Formula, Method, Remark, Young's modulus [GPa]
a-Sb0.56Se0.44, ML-r²SCAN+rVV10, a learned potential made the glass, 23.6
amorphous Hf70Si30 oxide, ML-r²SCAN+rVV10, a learned potential made the glass, 117
amorphous Si52Hf29Zr19 oxynitride with 62% N, ML-r²SCAN+rVV10, a learned potential made the glass, 159
a-Ag0.04Te0.62Se0.34, ML-r²SCAN+rVV10, a learned potential made the glass, 19.7
a-Sn0.57Si0.43O2, ML-r²SCAN+rVV10, a learned potential made the glass, 85
Zr0.42Fe0.29B0.29 metallic glass, ML-r²SCAN, a learned potential made the glass; the modulus is about 15% above a fully relaxed glass's, 125
a-In0.52Si0.29Ga0.19O1.645, ML-r²SCAN+rVV10, a learned potential made the glass, 94
a-Al0.46Si0.37Ti0.17O1.77, ML-r²SCAN+rVV10, a learned potential made the glass, 99